Machine-learning estimates, not calculations

## LiPb (11$\bar{2}$0) on top of Fe$_3$Al$_2$Si$_4$ (010)
ML-predicted r2SCAN+rVV10 results
work of separation: 1.65 J/m^2

## R-3m RbLaO2(10-14) on Pna21 ZnCl2(100)
ML-predicted r2SCAN+rVV10 results
work of separation: 1.05 J/m^2

## Co$_2$Si (001) on top of Ge$_4$As$_2$Te$_7$ (0001)
ML-predicted r2SCAN+rVV10 results
remark: this method failed a lab check: work of separation
work of separation: 1.6 J/m^2

## Pbam Ru5Si3(010) on Ibam Ti6Ge5(010)
ML-predicted r2SCAN+rVV10 results
work of separation: 4.3 J/m^2

## HoRh (111) on top of HgIn (10$\bar{1}$4)
ML-predicted r2SCAN+rVV10 results
work of separation: 2.57 J/m^2

## tetragonal YSi$_2$ (103) on top of AgInO$_2$ (01$\bar{1}$2)
ML-predicted r2SCAN+rVV10 results
remark: this method failed a lab check: work of separation
work of separation: 1.41 J/m^2

## PdTe (0001) on top of Nb$_4$N$_5$ (100)
ML-predicted r2SCAN+rVV10 results
work of separation: 1.9 J/m^2

## Ba$_2$MgWO$_6$ (111) on top of SiSe$_2$ (100)
ML-predicted r2SCAN+rVV10 results
work of separation: 0.34 J/m^2

## Hf$_5$Ge$_3$ (10$\bar{1}$0) on top of CoAl (110)
ML-predicted r2SCAN+rVV10 results
work of separation: 4.06 J/m^2

## HfGeTe$_4$ (010) on top of Bi$_2$SiO$_5$ (100)
ML-predicted r2SCAN+rVV10 results
work of separation: 0.16 J/m^2

## Ni (110) on top of Gd$_2$BiO$_2$ (101)
ML-predicted r2SCAN+rVV10 results
work of separation: 2.21 J/m^2

## HfH$_2$ (101) on top of TiGe$_2$ (111)
ML-predicted r2SCAN+rVV10 results
work of separation: 2.03 J/m^2

## I4/mcm TiSb2(101) on P21/c Pd7Se2(001)
ML-predicted r2SCAN+rVV10 results
work of separation: 2.47 J/m^2

## VTc (100) on top of Hf$_2$S (10$\bar{1}$2)
ML-predicted r2SCAN+rVV10 results
work of separation: 4.27 J/m^2

## I-43d Th3P4(110) on P6222 CrSi2(10-10)
ML-predicted r2SCAN+rVV10 results
work of separation: 3.12 J/m^2

## Pm-3m TmTl(111) on Cmcm TlI(010)
ML-predicted r2SCAN+rVV10 results
remark: this method failed a lab check: work of separation
work of separation: 1.14 J/m^2

## Ta (100) on top of LiI (100)
ML-predicted r2SCAN+rVV10 results
remark: this method failed a lab check: work of separation
work of separation: 0.72 J/m^2

## Tb (10$\bar{1}$1) on top of hexagonal La (0001)
ML-predicted r2SCAN+rVV10 results
work of separation: 1.94 J/m^2

## Pd$_3$B (001) on top of Pd$_7$Se$_2$ (001)
ML-predicted r2SCAN+rVV10 results
work of separation: 2.66 J/m^2

## La (001)/HfSiO$_4$ (101) interface
ML-predicted r2SCAN+rVV10 results
remark: this method failed a lab check: a work of adhesion's change between two substrates
work of separation: 1.83 J/m^2

## Re (0001) on top of LaGa$_2$ (0001)
ML-predicted r2SCAN+rVV10 results
work of separation: 3.69 J/m^2

## NiGe (001) on top of Tc (0001)
ML-predicted r2SCAN+rVV10 results
work of separation: 3.34 J/m^2

## SmRh (100) on top of MoN (10$\bar{1}$0)
ML-predicted r2SCAN+rVV10 results
work of separation: 3.77 J/m^2

## Gd$_2$BiO$_2$ (001) on top of LiZnP (110)
ML-predicted r2SCAN+rVV10 results
remark: this method failed a lab check: work of separation
work of separation: 1.44 J/m^2

## Sr$_3$SiO (010) on top of CaMoO$_4$ (001)
ML-predicted r2SCAN+rVV10 results
work of separation: 1 J/m^2

## Gd$_2$BiO$_2$ (103) on top of HfRu (100)
ML-predicted r2SCAN+rVV10 results
work of separation: 2.84 J/m^2

## TaNi$_3$ (010) on top of TiGe$_2$ (010)
ML-predicted r2SCAN+rVV10 results
work of separation: 3.87 J/m^2

## F-43m CuBr(111)A on R-3m MgAl2Se4(0001)
ML-predicted r2SCAN+rVV10 results
work of separation: 0.28 J/m^2

## Ti$_3$Al (10$\bar{1}$0) on top of AgInSe$_2$ (110)
ML-predicted r2SCAN+rVV10 results
remark: this method failed a lab check: work of separation
work of separation: 2.49 J/m^2

## Nb (110) on top of PrPt$_2$ (110)
ML-predicted r2SCAN+rVV10 results
work of separation: 3.84 J/m^2

## Fm-3m PbF2(110) on P21/c Ca3WO6(10-1)
ML-predicted r2SCAN+rVV10 results
work of separation: 1.49 J/m^2

## Au (001)/N-terminated Ta$_2$N (0001) interface
ML-predicted r2SCAN+rVV10 results
remark: this method has passed no lab check, and failed one on pairs that react
work of separation: 1.53 J/m^2